Rough figures, taken from calculations and perturbed at random.

For migration of the Si_{Ti}–V_{Ti} pair in rutile titanium(IV) oxide (net charge -4), approximate HSE06 gives the barrier to long-range migration in three dimensions as 1.5 eV.
System: migration of the Zr_{Cu}–V_{Cu} pair in Cu (copper); functional: approximate r2SCAN; barrier to long-range migration in three dimensions: 0.46 eV.
The barrier to long-range migration in three dimensions for migration of the Te_{Ge}–V_{Ge} pair in Ge (germanium) (doubly negative), according to approximate r2SCAN, is about 1.27 eV.
In the case of migration of the In_{Si}–V_{Si} pair in Si (elemental silicon) (singly negative) (remark: In r2SCAN, at the lowest form, the triplet lies only +0.02 eV from the closed shell before it relaxes, and it has a path only in the smaller cell), the barrier to long-range migration in three dimensions from approximate r2SCAN is about 1.75 eV.
For interstitial Cr diffusion in monoclinic hafnium dioxide (triply positive, unpaired electrons: 3), the migration barrier along [1 0 1] expected from approximate HSE06 is about 2.40 eV.
The short answer is that the approximate r2SCAN barrier to long-range migration in three dimensions for Ag migration by the vacancy mechanism in ZrN (Fm-3m, rock-salt, on Zr's site, paired with a vacancy of Zr) is 3.9 eV.
With approximate HSE06, the ΔE_m for migration in the (0 0 1) plane for interstitial Br diffusion in rhombohedral yttrium oxide fluoride (singly negative) (remark: In r2SCAN a form with the displaced host atom further from the guest, or the host further rearranged, lies up to 0.3 eV below the lowest compact form) is 1.0 eV.
As for interstitial vanadium diffusion in ordered crystalline indium gallium zinc oxide (net charge +4, unpaired electrons: 1) (remark: In r2SCAN a form with the displaced host atom further from the guest, or the host further rearranged, lies up to 0.4 eV below the lowest compact form), the migration barrier along [0 1 0] with approximate r2SCAN comes out at 1.3 eV.
The value we adopt for the approximate r2SCAN migration barrier along [1 0 0] of interstitial Mo diffusion in polar orthorhombic hafnium dioxide (doubly positive) (remark: If the spin changes on the way, to 2 unpaired electrons, the barrier in r2SCAN could be as low as 2.79 eV; If the spin changes on the way, to 2 unpaired electrons, the barrier in HSE06 could be as low as 2.98 eV) is about 2.86 eV.
With exchange and correlation described by approximate r2SCAN, the migration barrier along [0 0 1] for interstitial F diffusion in rutile germanium oxide (singly negative) is about 0.1 eV.
The approximate HSE06 barrier to long-range migration in three dimensions for interstitial Fe diffusion in anatase titanium(IV) oxide (triply positive, unpaired electrons: 5) is 1.2 eV.
With the approximate HSE06 functional, the migration barrier along [0 1 0] for interstitial Fe diffusion in orthorhombic yttrium(III) fluoride (net charge 0, unpaired electrons: 2) (remark: The lowest form's or the saddle's largest moves, in the smaller cell and then in HSE06, add up to over 0.8 Å, so HSE06's value is less sure) works out to 0.4 eV.
Applied to interstitial B diffusion in bulk 2H-tungsten(IV) selenide (singly positive), approximate HSE06 gives the ΔE_m for migration in the (0 0 1) plane as about 1.13 eV.
Estimated ΔE_m for migration in the (0 0 1) plane for interstitial Si diffusion in bulk 2H-tungsten(IV) sulfide (net charge 0) (approximate HSE06): 0.58 eV.
Property: ΔE_m for migration in the (0 0 1) plane; system: interstitial Hf diffusion in tetragonal tin(II) oxide (doubly positive) (remark: r2SCAN's barrier changed by +0.37 eV from the smaller supercell to the larger, so it may not be converged in the cell's size; In r2SCAN a form with the displaced host atom further from the guest, or the host further rearranged, lies up to 0.5 eV below the lowest compact form); approximate r2SCAN value: 2.36 eV.
The migration barrier along [0 0 1] for interstitial Ge diffusion in orthorhombic disilicon dinitride oxide (doubly positive), according to approximate HSE06, is about 0.87 eV.
With approximate r2SCAN, the barrier to long-range migration in three dimensions for interstitial Au diffusion in ordered zinc-blende SiGe (singly positive) is 0.25 eV.
With the approximate r2SCAN functional, the barrier to long-range migration in three dimensions for Co migration by the interstitial mechanism in BAs (F-43m, zinc-blende, charge +1, unpaired electrons: 2) works out to about 1.96 eV.
